# ML estimates for known or invented materials

Formula & Space group & Case & Functional & Remark & Result \\
\hline
amorphous In52La30P18 oxide & - & - & ML-r2SCAN & a learned potential made the glass & ε(0) 16.5 \\
CuYTe$_2$ & P3m1, #156 & antimony substitutional on tellurium, at the allowed chemical potentials that minimize its formation energy & ML-r2SCAN+rVV10 with HSE06 band edges & further charges may be stable & midgap formation energy 0.59 eV \\
La$_3$Si$_2$O$_8$I & C2/c, #15 & iodine vacancy diffusion, ion charge: -1, path: the easiest & ML-HSE06 on a learned potential's paths & - & E$_{mig}$ 1.27 eV \\
Pd$_6$Na$_2$P (331) surface & Fm$\bar{3}$m, #225 & - & ML-r2SCAN & - & meta-GGA (r2SCAN) adsorption energy for *F -0.96 eV \\
WYCa$_2$O$_6$ & P2$_1$/c, #14 & - & ML-r2SCAN+U and HSE06 & - & static dielectric constant κ 25.7 \\
ZnCoPF & Pnma, #62 & - & ML-r2SCAN & - & estimated VBM–CBM gap 0.00 eV \\
Ga$_3$Pd$_9$Ce$_2$ & Cmcm, #63 & - & ML-r2SCAN & - & estimated VBM–CBM gap 0.00 eV \\
Th3Tl5Zn10Ag2Rh2 & P4/mmm & - & ML-r2SCAN & - & ΔH$_f$ -0.25 eV/atom \\
I4/mmm In(110) with a P6$_3$/mmc Mg(0001) overlayer, coincidence cell 2 & - & - & ML-r2SCAN+rVV10 & this method failed a lab check & work per unit area to separate the interface into two free surfaces 1.13 J/m2 \\
ZnCu$_2$GeTe$_4$ (001) surface & I$\bar{4}$2m, #121 & - & ML-r2SCAN & - & ionization potential 4.73 eV \\
ScSb$_3$S$_6$ (010) surface & Pbam, #55 & from the bulk band edges & ML-r2SCAN & - & ionization potential 5.74 eV \\
ZrSc$_2$O$_5$ & C2/c, #15 & - & ML-r2SCAN & - & ε$_∞$ 4.36 \\
Hf$_5$Te$_4$ & I4/m, #87 & Hf_Te + Te_Hf antisite pair, charge: 0 & ML-r2SCAN & - & defect formation energy E$_{form}$ of a closely spaced antisite pair 3.80 eV \\
Pd$_2$MnTl$_2$S$_6$ & C2/m, #12 & - & ML-r2SCAN & - & hole effective mass m$_p$* 0.85 m_0 \\
Hf$_4$Ni$_{14}$TePd$_5$Au$_3$ & R3m, #160 & - & ML-PBEsol & - & shear modulus of elasticity 75 GPa \\
InCsO$_2$ & R$\bar{3}$m, #166 & - & ML-r2SCAN & - & high-frequency dielectric constant ε$_∞$ (r2SCAN) 4.11 \\